ML estimates for possibly hypothetical materials

When a (100)-oriented Ag2HgGeSe2S2 surface (space group #5) (from the bulk band edges) is calculated with ML-DFT-HSE06, the IP is 5.54 eV.
When NaSrCGeN3 (space group #12) is calculated with ML-DFT-r2SCAN, the predicted VBM–CBM gap is 2.55 eV.
When NiMn2SiO5 (space group #12) is calculated with ML-HSE06, on the structure from r²SCAN+U, the electronic dielectric constant is 3.60.
When a (001)-oriented Y3MnC4 surface (space group #71) is calculated with ML-RPBE, the DFT (RPBE) adsorption energy for N* is -0.91 eV.
When a neutral Te-site vacancy (V_Te) in ordered CdTe0.25Se0.75 (space group #31) (Te-rich chemical potentials) is calculated with ML-r²SCAN+rVV10, the defect formation enthalpy ΔHf is 2.70 eV.
We ran ML-DFT-HSE06 on KFe2CoMo2O10 (space group #65) and found that its predicted VBM–CBM gap is 1.95 eV.
When a Lu3W/a-SiO2 stack is calculated with ML-DFT-r2SCAN (remark: a learned potential made the glass; this method failed a lab check), the effective work function (EWF) is 3.28 eV.
We ran ML-r²SCAN+U on CuBr2 (space group C2/m) and found that its electron band mass is 3.0 m_0.
When Cs16Ta8Cu7RuSe32 (space group #15) is calculated with ML-r²SCAN+rVV10 (remark: without LO-TO splitting), the top zone-centre optical mode is 333 cm⁻¹.
When amorphous Si25.6La15O30.9N28.5 is calculated with ML-r²SCAN+rVV10 (remark: a learned potential made the glass), the per-atom formation energy is -2.36 eV/atom.
We ran ML-r²SCAN+rVV10 on NbIr(101) on top of LaLuO3(100) (remark: this method failed a lab check) and found that its work of separation per unit area is 2.22 J/m2.
When Sr3Ni8Mn(PO4)8 (space group #147) is calculated with ML-PBE0, the predicted VBM–CBM gap is 5.52 eV.
We ran an ML model of a dielectric-dependent hybrid+SOC on the interface of β-(AlxIn1−x)2O3 (x = 0.75) with β-(AlxGa1−x)2O3 (x = 0.375) on β-AlGaO3(−201) (remark: this method failed a lab check) and found that its valence band discontinuity ΔEv (positive if higher in β-Al1.5In0.5O3) is 0.16 eV.
We ran ML-DFT-HSE06 on Ga3Y13O24 (space group P3m1) and found that its predicted VBM–CBM gap is 4.79 eV.
When a dilute Au impurity in zirconium (space group #225) is calculated with ML-DFT-r2SCAN, the impurity solution energy relative to its pure element is -0.95 eV.
We ran ML-DFT-r2SCAN on a-SiO2/(B,Th)Ox/a-HfO2 (B:Th = 50:50 in the interlayer) (remark: a learned potential made the glass; this method failed a lab check; the HfO2 is largely crystalline) and found that its change in threshold voltage is -0.330 V.
When LiSc28As24Te8 (space group R3) is calculated with ML-r²SCAN+rVV10, the predicted VBM–CBM gap is 0.00 eV.
We ran ML-r²SCAN+rVV10 on NaGdBr4 (space group #13) and found that its rigidity modulus is 8.5 GPa.
We ran ML-DFT-HSE06 on the (010) surface of CaSr2IrO6 (space group P21/c) (from the bulk band edges) and found that its IP is 6.43 eV.
We ran ML-DFT-r2SCAN on Y2HoSb4Rh3 (space group #187) and found that its rigidity modulus is 35.8 GPa.
We ran ML-RPBE on a (001)-oriented Ac4Er2Co3Si6 surface (space group #123) and found that its DFT (RPBE) adsorption energy for N* is -1.23 eV.
We ran ML-r²SCAN+rVV10 with HSE06 band edges on the SrSn(010)/CaCl2(010) interface (remark: this method failed a lab check) and found that its n-type barrier height is 1.31 eV.
We ran an ML model of a dielectric-dependent hybrid+SOC on the interface of SrZrxTi1−xO3 (x = 0.5) with Ba0.5Sr0.5Sn0.25Ti0.75O3 on NdScO3(001) (remark: this method failed a lab check) and found that its valence band discontinuity ΔEv (positive if higher in SrZr0.5Ti0.5O3) is -0.28 eV.
We ran ML-DFT-r2SCAN on a dilute In impurity in platinum and found that its impurity solution energy relative to its pure element is -1.69 eV.